However they are worded, all statements below give machine-learned estimates of the named method's results, not calculations or measurements. Some random noise has been added.

What does ML-predicted HSE06 give for the E_b (neutral pair from neutral constituents, positive means attraction) of a Zn–Bi defect pair (Zn_{Si}–Bi_{Si}) in zinc-blende Si0.5Ge0.5 (ordered alloy)? 1.5 eV.
Next is a monovacancy with one In and two P substituted in its first shell in diamond-cubic Ge (Fd-3m), where ML-predicted HSE06 puts the total binding energy (energy released on assembling the neutral cluster from isolated neutral defects) at 4.1 eV.
Applied to an interstitial Na atom bound to a vacancy whose nearest neighbours include two Ga in diamond cubic Si, ML-predicted HSE06 gives the sequential binding energy (energy with which the preformed neutral cluster holds one further neutral interstitial) as 2.6 eV.
The complex binding energy (positive = bound) for neutral pair from neutral constituents that ML-predicted HSE06 assigns to Y on Si's site next to interstitial Zr in diamond cubic Si (Fd-3m) is about 2.5 eV.
The binding energy Eb (neutral defects, isolated defects minus complex) obtained with ML-predicted HSE06 for a Na interstitial paired with a F interstitial in diamond-cubic germanium is 1.0 eV.
Within the ML-predicted HSE06 approximation, the binding energy (positive = bound) for neutral defects for W on Ge's site next to interstitial C in zinc-blende SiGe (F-43m, an ordered alloy) takes the value about 2.12 eV.
Modelling a boron–palladium defect pair (B_Si–Pd_i) in zinc-blende Si0.5Ge0.5 (an ordered alloy) with ML-predicted HSE06, one finds that the binding energy Eb (positive means attraction) for neutral defects is 0.78 eV.
If ML-predicted HSE06 is used for the defect in diamond cubic silicon (No. 227) made by adding Co at an interstitial site to a monovacancy with two In substituted in its first shell, the resulting trapping energy (energy released when the neutral cluster binds one more neutral interstitial) is about 1.8 eV.
The ML-predicted HSE06 functional places the complex binding energy (energy released on pairing) for neutral pair from neutral constituents for Ti at a substitutional site neighboring Ge at a substitutional site (Ti_Si–Ge_Si) in silicon at 0.46 eV.
For the binding energy (positive if they attract) (between neutral defects) for interstitial W next to a Nb substitutional in diamond-cubic germanium (Fd-3m), the ML-predicted HSE06 value is about 2.05 eV.
Note that the ML-predicted HSE06 complex binding energy (energy cost of separating the pair) for neutral pair from neutral constituents for an yttrium-for-silicon substitution complexed with vanadium in an interstitial position in zincblende Si<sub>0.5</sub>Ge<sub>0.5</sub> (ordered alloy) is 2.0 eV.
Property: binding energy (positive if they attract) (between neutral defects); system: a Ni–Re defect pair (Ni_Si–Re_Si) in elemental silicon-I; ML-predicted HSE06 value: 0.7 eV.
